Estimated by a model fitted to DFT

tetragonal strontium titanium trioxide, interstitial Ta (Taᵢ) diffusion, doubly positive by ML-DFT-r2SCAN → migration barrier 1.85 eV
aluminium arsenide, Va_As-mediated O_As diffusion, doubly positive by ML-DFT-r2SCAN → migration barrier 2.51 eV